1. Ti6Pt7Al16 [Fm-3m], neutral Ti vacancy, Ti-rich: ML-DFT (r2SCAN) formation energy 2.18 eV
2. Al4CON2 [I-42m], neutral O vacancy, O-rich: ML-DFT (r2SCAN) formation energy 6.57 eV
3. Sc2ZnSe4 spinel, V_Zn^{0} center, Zn-rich: ML-r2SCAN+rVV10 formation energy 3.15 eV
4. O9 Sb2 Se2 [No. 2], V_O^{0} center, O-rich: ML-DFT (r2SCAN) formation energy 1.93 eV
5. Ag1 Rb2 Te4 V1 [No. 70], Vac_V^{0} center, V-rich: ML-r2SCAN+rVV10 formation energy 3.31 eV
6. Al3 B4 Hf1 N1 Sc1 [No. 1], V_N^{0} center, N-rich: ML-DFT (r2SCAN) formation energy 3.45 eV
7. Al1 Pt4 Si3 Sr2 [No. 115], V_Sr^{0} center, Sr-rich: ML-DFT (r2SCAN) formation energy 3.49 eV
8. Al4 Ra1 Rh1 [No. 51], V_Al^{0} center, Al-rich: ML-DFT (r2SCAN) formation energy 1.79 eV
9. Ge1 O4 Sn2 [No. 7], V_O^{0} center, O-rich: ML-hybrid DFT (HSE06) formation energy 3.42 eV
10. Fr4 La1 Sb7 [No. 76], V_La^{0} center, La-rich: ML-r2SCAN+rVV10 formation energy 5.18 eV
11. Ba1 Fe1 H1 Hf1 N2 P1 Sr1 [No. 129], V_N^{0} center, N-rich: ML-DFT (r2SCAN) formation energy 3.41 eV
12. Zr7C2N6 [P4332], neutral N vacancy, N-rich: ML-DFT (r2SCAN) formation energy 3.35 eV
13. Al1 B1 Hf5 Sn2 [No. 160], V_B^{0} center, B-rich: ML-DFT (r2SCAN) formation energy 2.09 eV
14. K2Mn(SeS4)2·2H2O [P-1], neutral K vacancy, K-rich: ML-DFT (r2SCAN) formation energy 3.85 eV
15. Au12 Ga7 Sr2 [No. 174], V_Ga^{0} center, Ga-rich: ML-DFT (r2SCAN) formation energy 0.62 eV
16. B4 Ca2 Co1 Zr3 [No. 115], V_Co^{0} center, Co-rich: ML-DFT (r2SCAN) formation energy 1.84 eV